Machine-learning estimates, not calculations

tetragonal Hf5Te4(100) on α-Co2Si(100)
functional: ML-estimated r2SCAN+rVV10
work of separation W_sep: 2.87 J m-2